ML-HSE06 with spin–orbit coupling predicts that the junction between Ga0.8125Al0.1875Sb and Al0.625In0.375Sb, (110) orientation, at the in-plane lattice constant of GaSb (remark: this method failed a lab check) has an Ec(In0.375Al0.625Sb) - Ec(Al0.1875Ga0.8125Sb) of 0.23 eV. ML-r2SCAN with HSE06's shift gives a-In36La27Se37 (remark: a learned potential made the glass; this method failed a lab check) a predicted E_Tauc of 1.46 eV. ML-r2SCAN+rVV10 predicts that orthorhombic Pb-Tb-W compound PbTb4W3 (space group Cmmm, No. 65) has an E_f of -0.03 eV per atom. an ML model of a dielectric-dependent hybrid with spin–orbit coupling gives the junction between AgSb0.5Nb0.5O3 and SrSnO3, (001) orientation, at the in-plane lattice constant of NaNbO3 (remark: this method failed a lab check) an Ec(SrSnO3) - Ec(AgNb0.5Sb0.5O3) of 0.38 eV. ML-r2SCAN gives KZnBP2O8 (space group C2/c) a valence-band hole effective mass of 11.2 mₑ. ML-r2SCAN, without spin-orbit coupling, over all directions gives TaNbO4 (space group I41) a CBM effective mass of 1.42 mₑ. ML-r2SCAN+rVV10 with HSE06 band edges gives a GeO2(110) (P4_2/mnm)/RbH(100) (Fm-3m) stack an Ev(GeO2) - Ev(RbH) of -3.35 eV. ML-HSE06 predicts that the Zn_{S} defect in orthorhombic strontium zinc sulfide (Sr2ZnS3) (space group Pnma, No. 62) (remark: further charges may be stable) has a (0/-) charge transition level above the VBM of 2.81 eV. ML-r2SCAN predicts that orthorhombic holmium platinum boride (Ho2Pt8B) (space group Amm2, No. 38) has an electrical resistivity at 300 K of 36.6 uOhm cm. ML-r2SCAN+rVV10 gives tetragonal tantalum vanadium oxide (TaVO5) (space group P4/n, No. 85) an E_f of -2.83 eV per atom. ML-r2SCAN predicts that the Ti3Mo/amorphous HfSiO4 interface (remark: a learned potential made the glass; this method failed a lab check) has an effective metal work function of 3.97 eV. ML-r2SCAN+rVV10 gives a-Hf0.85Al0.15O0.525N0.933 (remark: a learned potential made the glass) an E_form of -2.37 eV per atom. ML-r2SCAN predicts that monoclinic Zr3SnC2Sb (space group P2_1/m, No. 11) has a predicted VBM–CBM gap of 0.00 eV. ML-r2SCAN+rVV10 gives a-(SiO2)0.618(MgO)0.258(P2O5)0.084(B2O3)0.039 (remark: a learned potential made the glass) an E_form of -2.85 eV per atom. ML-r2SCAN and HSE06 predicts that tetragonal BaGeN2 (space group I-42d, No. 122) has a static dielectric constant of 17.4. ML-HSE06 predicts that B6TcO12 (space group R-3) has a predicted VBM–CBM gap of 1.80 eV.